Surrogate-model predictions

At the ML-r²SCAN+rVV10 level, TiIr3(110) (Pm-3m)/Co(0001) (P6_3/mmc) shows a work of separation W_sep of 4.35 J/m^2.
At the ML-r²SCAN+rVV10 level, PbS(100) (Fm-3m)/ScNiBi(100) (F-43m) shows a work of separation W_sep of 1.61 J/m^2.
At the ML-r²SCAN+rVV10 level, Pna21 CdP2(100) on Fm-3m Na2Te(110) shows a work of separation W_sep of 0.64 J/m^2.
At the ML-r²SCAN+rVV10 level, I4/mmm TiAl3(101) on I4/mcm Zr2Si(211) shows a work of separation W_sep of 3.22 J/m^2.
At the ML-r²SCAN+rVV10 level, Ir(111)/LaGaO3(010) (remark: this method failed a lab check: a work of adhesion's change between two substrates) shows a work of separation W_sep of 2.21 J/m^2.
At the ML-r²SCAN+rVV10 level, ZrC(100) (Fm-3m)/TeO2(101) (P4_12_12) (remark: this method failed a lab check: work of separation) shows a work of separation W_sep of 1.45 J/m^2.
At the ML-r²SCAN+rVV10 level, ZrMo2O8(001) (C2/c)/Se(10-10) (P3_121) shows a work of separation W_sep of 0.24 J/m^2.
According to ML-r²SCAN+rVV10, I4/mmm Na2HgO2(001) on F-43m InSb(100) has a work of separation W_sep of 0.49 J/m^2.